Within ML-HSE06 on a learned potential's paths, migration of the Ga vacancy in ordered Ga0.75Al0.25Se (space group P3m1) (ion charge: 1, path: the easiest) is found to have an activation barrier for hopping of 1.05 eV.

Within ML-HSE06 on a learned potential's paths, migration of the Cu vacancy in V3Cu6AsO16 (space group F-43m) (ion charge: 2, path: the easiest) is found to have an activation barrier for hopping of 1.11 eV.